PbTiO3/AgTaO3 heterojunction on a (001) NdGaO3 substrate; an ML model of a dielectric-dependent hybrid with spin–orbit coupling (remark: this method failed a lab check); conduction-band edge of the second layer above that of the first layer 0.35 eV
a-In19Ag14Te67; ML-DFT-r2SCAN (remark: a learned potential made the glass); low-frequency dielectric constant 30.1
GaAs0.375Sb0.625/In0.5Ga0.5As heterojunction on a (001) In0.25Ga0.75As substrate; ML-HSE06 with spin–orbit coupling (remark: this method failed a lab check); conduction-band edge of the second layer above that of the first layer -0.57 eV
HgV2O6 (mercury(II) metavanadate) in Pbcn, O self-interstitial; ML-r2SCAN with HSE06 band edges (remark: further charges may be stable); (+/0) thermodynamic transition level above the valence band edge 1.41 eV
Tb2Ir3Ge5 in Ibam; ML-DFT-r2SCAN; ωp 2.51 eV
a-Mg0.47Si0.25Sc0.23Ti0.05O0.894N0.348; an ML model of a learned potential; dens. 3.17 g/cc
In2O3 (indium oxide) in Pnma, Zn substituting for In; ML-DFT-HSE06 (remark: further charges may be stable); (+/0) thermodynamic transition level above the valence band edge 0.55 eV
Bi in Ag at 550 K; ML-DFT-r2SCAN; grain-boundary segregation free energy ΔG_seg -0.33 eV
SrBi2Ta2O9 (strontium bismuth tantalate) in Cmc2_1, Ti substituting for Ta; ML-DFT-HSE06 (remark: further charges may be stable); (0/−) thermodynamic transition level above the valence band edge 0.69 eV
Mo(110) on YSi(010) (CrB structure); ML-r2SCAN+rVV10 (remark: this method failed a lab check); work of separation 2.81 J m⁻²
RhPdAl in P-3m1; ML-DFT-r2SCAN; shear modulus of elasticity 67 GPa
Lu2Si2O7 (lutetium pyrosilicate) in Fd-3m; ML-DFT-r2SCAN; predicted band gap 5.49 eV
KRbTiTe3 in C2/m; ML-r2SCAN+rVV10; hole effective mass mp* 1.38 mₑ
Li3PS3 in R-3; ML-r2SCAN and r2SCAN+rVV10; ε(0) 7.5
Y6Ti2Ga3MoO21 in Cc; ML-r2SCAN+U (remark: without LO-TO splitting); highest-frequency Γ mode without LO–TO splitting 798 1/cm
interface between Ni(001) and W5Si3(101); ML-r2SCAN+rVV10 (remark: this method failed a lab check); work of separation 4.73 J m⁻²
Cs3KZn2H8(11-20) slab in P-3m1, from the bulk band edges; ML-DFT-r2SCAN; E_vac − E_VBM 5.01 eV
antifluorite Mg2Si(110)/1T'-MoTe2(001); ML-r2SCAN+rVV10 (remark: this method failed a lab check); work of separation 0.54 J m⁻²
Al7BN8 in Cm, interstitial H atom; an ML model of the study of a defect (r2SCAN, against HSE06's band edges) (remark: further charges may be stable); ΔEf of the defect at midgap under optimal growth conditions for its formation 1.27 eV
Ca2GaSbSe5(1 1 0) slab in Cmc2_1; ML-r2SCAN+rVV10; E_vac − E_VBM 5.24 eV
NaScOS in P4/nmm; ML-DFT-r2SCAN; CBM effective mass 1.16 mₑ
CuMgSe2 in I-42d; ML-DFT-r2SCAN; predicted band gap 0.00 eV
Hf2RhIrAs2 in Pm, interstitial Cu atom; ML-r2SCAN with HSE06 band edges (remark: further charges may be stable); (+/0) thermodynamic transition level above the valence band edge 0.50 eV
Sc2AgIn in P4/mmm; ML-DFT-r2SCAN; shear modulus of elasticity 37.7 GPa